| Crystal | System | Method | Solution energy E_sol (elemental solute reference) [eV] |
|---|---|---|---|
| alpha-tantalum | dilute Ag impurity | ML-DFT-r2SCAN | 1.00 |